These calculated values have been blurred a little, so none is exact

When a defect pair of arsenic at the silicon position and arsenic at the silicon position in low quartz (silica) is calculated with approximate HSE06 (remark: the host may rearrange around As_Si–As_Si(0)), the (0/+2) CTL above the VBM is 3.2 eV.
We ran approximate r2SCAN on Cuᵢ migration in rhombohedral lithium tantalate (charge state +1) and found that its 2D migration barrier in the (0 0 1) plane is 0.68 eV.
When a phosphorus–gallium divacancy in gallium phosphide is calculated with approximate HSE06 (remark: the host may rearrange around v_Ga–v_P(-4); v_Ga can rearrange into a lower defect; v_P(-3) can rearrange into a lower defect; v_P can rearrange into a lower defect; a lower state of v_P(-3) may be missing), the Eb for Fermi energy at the conduction band edge (isolated defects minus complex) is 0.31 eV.
We ran approximate r2SCAN on vacancy-assisted diffusion of substitutional hafnium on titanium sites in rutile titanium dioxide (charge state -4) and found that its [0 0 1] migration barrier is 3.11 eV.
When a defect pair of indium at the gallium position and carbon at the gallium position in gallium nitride is calculated with approximate HSE06, the Eb for Fermi energy at the valence band edge (isolated defects minus complex) is 1 eV.
When Arᵢ migration in cuprite copper(I) oxide (charge state 0) is calculated with approximate r2SCAN, the 3D migration energy barrier Em is 0 eV.
We ran approximate HSE06 on a defect pair of strontium at the hafnium position and fluorine at the oxygen position in HZO (space group Pc, No. 7) (ordered alloy structure) and found that its Eb for F_{O}⁺¹ + Sr_{Hf}⁻² → (F_{O}-Sr_{Hf})⁻¹ (isolated defects minus complex) is 0.3 eV.
When a defect pair of a tungsten vacancy defect and tantalum at the tungsten position in 2H-tungsten disulfide (space group P6₃/mmc, No. 194) is calculated with approximate HSE06, the (−2/−1) CTL above the VBM is 1.28 eV.
When Ti migration by the vacancy mechanism in La2O3 (space group P-3m1) (hexagonal, on La's site, paired with a vacancy of La, charge -2) is calculated with approximate HSE06, the 2D migration barrier in the (0 0 1) plane is 1.7 eV.
We ran approximate HSE06 on a defect pair of a copper interstitial and lanthanum at the hafnium position in baddeleyite-type hafnia and found that its Eb for La_{Hf}⁻¹ + Cuᵢ⁺² → (La_{Hf}-Cuᵢ)⁺¹ (isolated defects minus complex) is 0.91 eV.
When Ptᵢ migration in hexagonal boron nitride (charge state 0) is calculated with approximate r2SCAN, the 2D migration barrier in the (0 0 1) plane is 0.31 eV.
When a defect pair of a gallium vacancy defect and tin at the gallium position in β-gallium(III) oxide is calculated with approximate HSE06 (remark: Sn_Ga–v_Ga can rearrange into a lower defect; v_Ga can rearrange into a lower defect), the Eb for neutral defects (isolated defects minus complex) is 4.33 eV.
When a defect pair of an aluminum vacancy defect and yttrium at the aluminum position in α-aluminum oxide (space group R-3c, No. 167) is calculated with approximate HSE06 (remark: Y_Al–v_Al(+1) can rearrange into a lower defect; the host may rearrange around Y_Al–v_Al(+1); Y_Al–v_Al can rearrange into a lower defect), the (0/+1) CTL below the CBM is 6.63 eV.
When Nb on Mo's site next to a vacancy of Mo in 2H-MoS2 (space group P63/mmc) is calculated with approximate HSE06, the Eb for neutral defects (isolated defects minus complex) is 0.05 eV.
When a defect pair of a hydrogen interstitial and a scandium vacancy defect in cubic scandia (space group Ia-3, No. 206) is calculated with approximate HSE06, the Eb for Vac_{Sc}⁻¹ + Hᵢ⁺¹ → (Vac_{Sc}-Hᵢ)⁰ (isolated defects minus complex) is 1.62 eV.
We ran approximate HSE06 on the nitrogen-vacancy (NV) center in cubic diamond (carbon) and found that its Eb for neutral defects (isolated defects minus complex) is 4.64 eV.
We ran approximate HSE06 on a defect pair of an aluminum vacancy defect and silicon at the aluminum position in aluminum nitride and found that its (0/+1) CTL above the VBM is 0.5 eV.
When Ca on Zr's site next to N on O's site in monoclinic ZrO2 (space group P21/c) is calculated with approximate HSE06, the Eb for Ca_{Zr}⁻² + N_{O}⁻¹ → (Ca_{Zr}-N_{O})⁻³ (isolated defects minus complex) is -0.98 eV.
When I on Te's site next to a vacancy of Cd in zinc-blende CdTe (space group F-43m) is calculated with approximate HSE06, the Eb for Fermi energy at the conduction band edge (isolated defects minus complex) is 0.72 eV.
When Ge migration by the vacancy mechanism in Nb (space group Im-3m) (bcc, on Nb's site, paired with a vacancy of Nb) is calculated with approximate r2SCAN, the 3D migration energy barrier Em is 0.85 eV.
We ran approximate HSE06 on Hf on Y's site next to a vacancy of O in cubic Y2O3 (space group Ia-3) and found that its Eb for Hf_{Y}⁺¹ + Vac_{O}⁰ → (Hf_{Y}-Vac_{O})⁺¹ (isolated defects minus complex) is 0.04 eV.
When Heᵢ migration in C54 titanium disilicide is calculated with approximate r2SCAN, the 3D migration energy barrier Em is 0.25 eV.
When In on Ga's site next to Mg on Ga's site in zinc-blende GaAs (space group F-43m) is calculated with approximate HSE06, the Eb for In_{Ga}⁰ + Mg_{Ga}⁻¹ → (In_{Ga}-Mg_{Ga})⁻¹ (isolated defects minus complex) is 0 eV.
We ran approximate HSE06 on a defect pair of zirconium at the indium position and zirconium at the indium position in bixbyite indium(III) oxide (space group Ia-3, No. 206) and found that its Eb for Fermi energy at the conduction band edge (isolated defects minus complex) is -0.26 eV.
We ran approximate HSE06 on F on O's site next to Li on Be's site in wurtzite BeO (space group P63mc) and found that its (−2/0) CTL above the VBM is 8.79 eV.
We ran approximate HSE06 on a defect pair of titanium at the silicon position and fluorine at the carbon position in 4H-silicon carbide (space group P6₃mc, No. 186) and found that its (+1/+3) CTL above the VBM is 1.14 eV.
We ran approximate HSE06 on B on Si's site next to a vacancy of Ge in zinc-blende SiGe (space group F-43m) (an ordered alloy) (remark: B_Si–v_Ge(-2) can rearrange into a lower defect; B_Si(-1) can rearrange into a lower defect; v_Ge(-1) can rearrange into a lower defect) and found that its Eb for B_{Si}⁻¹ + Vac_{Ge}⁻¹ → (B_{Si}-Vac_{Ge})⁻² (isolated defects minus complex) is -0.04 eV.
We ran approximate r2SCAN on interstitial vanadium diffusion in tetragonal STO (charge state +5) and found that its 3D migration energy barrier Em is 1.56 eV.
When a defect pair of a hydrogen interstitial and nitrogen at the oxygen position in tetragonal germania is calculated with approximate HSE06, the Eb for N_{O}⁰ + Hᵢ⁺¹ → (N_{O}-Hᵢ)⁺¹ (isolated defects minus complex) is -0.08 eV.
When a defect pair of a hydrogen interstitial and a lanthanum vacancy defect in rhombohedral LAO is calculated with approximate HSE06 (remark: the host may rearrange around v_La–H_i(0)), the (−2/0) CTL above the VBM is 0.25 eV.
We ran approximate HSE06 on a defect pair of oxygen at the nitrogen position and aluminum at the silicon position in β-silicon nitride (remark: the host may rearrange around O_N(0)) and found that its Eb for neutral defects (isolated defects minus complex) is 4.82 eV.